Neural-network predictions for materials that may not exist:

ML-r²SCAN run on Bi5Hf2Ta15Nb2O54(01-1) surface (P1, #1) finished: E_surf = 1.01 J/m^2
ML-RPBE run on Hf3Te(110) surface (Pm-3n, #223) finished: E_surf = 1.09 J/m^2
ML-r2SCAN+rVV10 run on RhTl2As(01-18) surface (R3, #146) finished: E_surf = 0.59 J/m^2
ML-r²SCAN run on Y2FeTiPN3 (P4/nmm), (102) surface finished: E_surf = 1.43 J/m^2
ML-r²SCAN run on Ca2TiPd3(10-12) surface (P-3m1, #164) finished: E_surf = 0.85 J/m^2
ML-vdW-DF-cx run on Na2Sr21AlZn9Ag7(0001) surface (P3m1, #156) finished: E_surf = 0.37 J/m^2
ML-r²SCAN run on Y2Ir7B3(10-11) surface (P6/mmm, #191) finished: E_surf = 2.26 J/m^2
ML-RPBE run on BiP2Te3(103) surface (Immm, #71) finished: E_surf = 0.03 J/m^2
ML-r²SCAN run on RbNaHo2O4(0001) surface (P-6m2, #187) finished: E_surf = 0.72 J/m^2
ML-r²SCAN run on SrFe2C2(110) surface (I4/mmm, #139) finished: E_surf = 1.47 J/m^2
ML-r²SCAN run on NaSr2CuTi2Ta2O12 (P42/n), (120) surface finished: E_surf = 1.24 J/m^2
ML-r²SCAN run on Na2CrSbTe4(001) surface (P2/m, #10) finished: E_surf = 0.33 J/m^2